Approximate values from a learned model:

According to ML-r2SCAN, Ti2MnRh3 [P-3m1] has a bulk modulus of 195 GPa.